Estimated by a model fitted to DFT

- MnPt(101) grown on In2Ge2O7(110): ML-estimated r2SCAN+rVV10 (remark: this method failed a lab check: work of separation) work of separation per unit area 1.6 J/m2
- ZrGe2(021) grown on LaMg(110): ML-estimated r2SCAN+rVV10 work of separation per unit area 2.5 J/m2
- Sb(0001)/BeO(10−10) (wurtzite structure) interface: ML-estimated r2SCAN+rVV10 (remark: this method failed a lab check: a work of adhesion's change between two substrates) interface separation energy 0.3 J/m2
- Fd-3m PrPt2(100) on Cmcm DyCl3(001): ML-estimated r2SCAN+rVV10 (remark: this method failed a lab check: work of separation) work of separation per unit area 1.3 J/m2